{"compound": "SrCuGe2O6", "space_group": "P2_1/c, no. 14", "method": "ML-DFT (r2SCAN)", "highest longitudinal phonon frequency at gamma [cm-1]": 860}
{"compound": "Mg3O2(SO4)", "space_group": "Cmc2_1, no. 36", "method": "ML-DFT (r2SCAN)", "isochoric specific heat at 298 K [J/(g K)]": 0.83}
{"compound": "amorphous Si68Al32 oxynitride with 35% N", "method": "ML-r2SCAN+rVV10", "remark": "a learned potential made the glass", "mean coordination of the cations": 4.1}
{"compound": "Rb3Pr(BO3)2", "space_group": "Pnnm, no. 58", "method": "ML-DFT (r2SCAN)", "hole mass (along c) [m_e]": 7}